ML estimates (not first-principles results).

With ML-r²SCAN+U, we obtain for K$_2$CaU$_3$O$_{11}$ [R$\bar{3}$c, No. 167] (T = 300 K) a median lifetime of heat-carrying phonons of 3.92 ps. Calculations on Ge(SO$_3$)$_2$ [P2$_1$/c, No. 14] (T = 300 K) with ML-r²SCAN+U yield a median lifetime of heat-carrying phonons of 9.5 ps.